According to ML-r2SCAN+rVV10, hexagonal vanadium aluminum carbide (0001)/Fe2P-type palladium silicide (0001) has a shortest film–substrate distance of 2.46 Å.

At the ML-r2SCAN+rVV10 level, B2 LiTl(110)/Ti8Te3(20-1) [C2/m] shows a shortest film–substrate distance of 2.75 Å.

At the ML-r2SCAN+rVV10 level, cubic ruthenium aluminide (100)/pyrochlore gadolinium titanate (100) shows a shortest film–substrate distance of 1.92 Å.

At the ML-r2SCAN+rVV10 level, orthorhombic hafnium pentatelluride (021)/cubic aluminum arsenide (110), coincidence cell 3 shows a shortest film–substrate distance of 2.65 Å.

According to ML-r2SCAN+rVV10, P63/mmc V2AlC(0001) on P4/nmm ThOSe(001) has a shortest film–substrate distance of 2.42 Å.

According to ML-r2SCAN+rVV10, Fm-3m HfN(100) on Pa-3 PtP2(100) has a shortest film–substrate distance of 2.58 Å.

At the ML-r2SCAN+rVV10 level, P-3m1 TiSe2(0001) on F-43m GaP(110) shows a shortest film–substrate distance of 3.22 Å.

At the ML-r2SCAN+rVV10 level, MgCu2-type ScNi2(100)/cubic indium antimonide (100) shows a shortest film–substrate distance of 2.46 Å.

According to ML-r2SCAN+rVV10, rutile-type iridium oxide (101)/orthorhombic zinc orthostannate (010) [spinel (110)] has a shortest film–substrate distance of 1.95 Å.

At the ML-r2SCAN+rVV10 level, I41md NbP(101) on Fm-3m PbTe(110) shows a shortest film–substrate distance of 2.69 Å.

At the ML-r2SCAN+rVV10 level, tetragonal niobium arsenide (001)/hexagonal tungsten diselenide (0001) shows a shortest film–substrate distance of 2.63 Å.

According to ML-r2SCAN+rVV10, orthorhombic sodium pentasulfide (110)/cubic silicon(110) has a shortest film–substrate distance of 2.12 Å.